{"compound": "interface of AlAsP (P fraction 0.4375) with In0.6875Ga0.3125As0.6875P0.3125 grown on Al0.25Ga0.75As(001)", "method": "ML-HSE06 + SOC", "remark": "this method failed a lab check", "valence band offset (AlAs0.5625P0.4375 relative to In0.6875Ga0.3125As0.6875P0.3125) [eV]": -0.77}